Machine-learning estimates, not calculations

compound, symmetry, case, theory, result
HfO2, P21/c, "C migration by the vacancy mechanism, monoclinic, on Hf's site, paired with a vacancy of Hf, charge -4", ML-r2SCAN, migration energy 3.76 eV
3C-SiC, -, Hf(i) carrying total charge 0, ML-predicted HSE06, long-range migration barrier 1.78 eV